Compound & Space group & Method & Remark & Result \\
\hline
B4 C4 Lu2 N9 Rb1 & C2/c, #15 & ML-r2SCAN meta-GGA & - & electron effective mass m* 1.53 m_0 \\
amorphous Y66Ba34 oxynitride with 8% N & - & ML-r2SCAN with HSE06's shift & a learned potential made the glass; this method failed a lab check & estimated Tauc bandgap E$_{g}$ 3.38 eV \\
Ir1 La2 Pd1 Sb2 & P3m1, #156 & ML-HSE06 hybrid DFT & - & estimated energy gap 0.00 eV \\
Hf$_{5}$Si$_{3}$ on Si(111), with segregated Cl & - & ML-r2SCAN with HSE06 band edges & this method failed a lab check & n-type Schottky barrier 0.44 eV \\
Cr1 H1 O6 Se2 & Cc, #9 & ML-r2SCAN and r2SCAN+rVV10 & - & static dielectric constant 7.3 \\
Ni5 Sb1 Si1 Te3 & P4/mmm, #123 & ML-r2SCAN meta-GGA & - & modulus of rigidity 21.4 GPa \\
In2BCrO6 & R3 & ML-r2SCAN+U and HSE06 & - & static dielectric constant 11.8 \\
Au5 Gd1 S4 & P$\bar{1}$, #2 & ML-r2SCAN meta-GGA & - & electron effective mass m* 0.44 m_0 \\
GdSi on β-Ga$_{2}$O$_{3}$(001) & - & ML-r2SCAN with HSE06 band edges & this method failed a lab check; 4f levels left out & n-type Schottky barrier -0.11 eV \\
AgTa0.5Nb0.5O3/Y0.5Bi0.5GaO3 on PrScO3(001) & - & an ML model of a dielectric-dependent hybrid with spin–orbit coupling & this method failed a lab check & electron barrier from AgTa$_{0.5}$Nb$_{0.5}$O$_{3}$ into Y$_{0.5}$Bi$_{0.5}$GaO$_{3}$ 1.55 eV \\
RuAl(110) on SiO2(001) (α-cristobalite structure) & - & ML-r2SCAN+rVV10 with HSE06 band edges & - & n-type Schottky barrier 3.33 eV \\
PdGa on AlGaN2(000-1) & - & ML-r2SCAN with HSE06 band edges & this method failed a lab check & n-type Schottky barrier 2.49 eV \\